Formula & Functional & Remark & n-type Schottky barrier height [eV] \\
\hline
monolayer Sb2Te3 on CuZn(110) & ML-r2SCAN+rVV10 with HSE06 band edges & this method failed a lab check & -0.29 \\
Tl (0001) contact to single-layer ZrSe₂ & ML-r2SCAN+rVV10 with HSE06 band edges & this method failed a lab check & 0.21 \\
Ru (101̄0) contact to single-layer WSe₂ & ML-r2SCAN+rVV10 with HSE06 band edges & this method failed a lab check & 0.85 \\
HfSiS contact to single-layer ZrS₂ & ML-r2SCAN+rVV10 with HSE06 band edges & this method failed a lab check & 0.26 \\
VSe₂ contact to single-layer InSe & ML-r2SCAN+rVV10 with HSE06 band edges & this method failed a lab check & 1.05 \\
Bi (0001) contact to single-layer InSe & ML-r2SCAN+rVV10 with HSE06 band edges & this method failed a lab check & 0.26 \\
TaS₂ contact to single-layer ZrS₂ & ML-r2SCAN+rVV10 with HSE06 band edges & this method failed a lab check & 1.03 \\
monolayer BiOCl on TaC(100) & ML-r2SCAN+rVV10 with HSE06 band edges & this method failed a lab check & -0.49 \\
Tl (0001) contact to single-layer GaS & ML-r2SCAN+rVV10 with HSE06 band edges & this method failed a lab check & 0.32 \\
ZrSiSe contact to single-layer BiOBr & ML-r2SCAN+rVV10 with HSE06 band edges & this method failed a lab check & 0.06 \\
monolayer PtS2 on Sb(0001) & ML-r2SCAN+rVV10 with HSE06 band edges & this method failed a lab check & 0.45 \\
CuZn (110) contact to single-layer PtSe₂ & ML-r2SCAN+rVV10 with HSE06 band edges & this method failed a lab check & 0.89 \\
Al (110) contact to single-layer SnS₂ & ML-r2SCAN+rVV10 with HSE06 band edges & this method failed a lab check & 0.89 \\
NbS₂ contact to single-layer WSe₂ & ML-r2SCAN+rVV10 with HSE06 band edges & this method failed a lab check & 1.92 \\
TiN (110) contact to single-layer GaS & ML-r2SCAN+rVV10 with HSE06 band edges & this method failed a lab check & 0.87 \\
monolayer ZrS3 on AuIn2(111) & ML-r2SCAN+rVV10 with HSE06 band edges & this method failed a lab check & 0.10 \\
Y (0001) contact to single-layer ZrSe₃ & ML-r2SCAN+rVV10 with HSE06 band edges & this method failed a lab check & 0.08 \\
As (0001) contact to single-layer PtSe₂ & ML-r2SCAN+rVV10 with HSE06 band edges & this method failed a lab check & 0.42 \\
Ag (100) contact to single-layer α-In₂Se₃ (tetrahedral In down) & ML-r2SCAN+rVV10 with HSE06 band edges & this method failed a lab check & 0.12 \\
As (0001) contact to single-layer PtS₂ & ML-r2SCAN+rVV10 with HSE06 band edges & this method failed a lab check & 0.43 \\
AuAl₂ (111) contact to single-layer MoSe₂ & ML-r2SCAN+rVV10 with HSE06 band edges & this method failed a lab check & 0.64 \\
monolayer Bi2Se3 on Ti2CCl2 & ML-r2SCAN+rVV10 with HSE06 band edges & this method failed a lab check & -0.57 \\
NiTe₂ contact to single-layer BiOCl & ML-r2SCAN+rVV10 with HSE06 band edges & this method failed a lab check & -0.01 \\
Ni (100) contact to single-layer antimonene & ML-r2SCAN+rVV10 with HSE06 band edges & this method failed a lab check & 0.94 \\
TaN (100) contact to single-layer SnSe₂ & ML-r2SCAN+rVV10 with HSE06 band edges & this method failed a lab check & 0.06 \\
NbSe₂ contact to single-layer GaTe & ML-r2SCAN+rVV10 with HSE06 band edges & this method failed a lab check & 1.68 \\
CoSi₂ (110) contact to single-layer phosphorene & ML-r2SCAN+rVV10 with HSE06 band edges & this method failed a lab check & 0.58 \\
monolayer MoSSe (Se side down) on PdTe2 & ML-r2SCAN+rVV10 with HSE06 band edges & this method failed a lab check & 1.09 \\
monolayer PbI2 on Ta2Se & ML-r2SCAN+rVV10 with HSE06 band edges & this method failed a lab check & -0.31 \\
HfSiS contact to single-layer PbI₂ & ML-r2SCAN+rVV10 with HSE06 band edges & this method failed a lab check & 0.48 \\
monolayer arsenene on Fe(110) & ML-r2SCAN+rVV10 with HSE06 band edges & this method failed a lab check & 0.79 \\
monolayer MoTe2 on ZrSiSe & ML-r2SCAN+rVV10 with HSE06 band edges & this method failed a lab check & 1.16 \\